Rough figures, taken from calculations and perturbed at random

monoclinic HfO2 (P21/c), complex of a single H interstitial and substitutional F on the O site at nearest-neighbour separation by approximate HSE06 => binding energy of the pair in charge state +2 -0.02 eV